AlNi$_2$ (013) surface in Immm by ML-r²SCAN → specific surface energy 2.1 J/m²
Sc$_3$ZrN$_3$ in Cm by ML-r²SCAN → electron-phonon resistivity at 300 K 31 μΩ·cm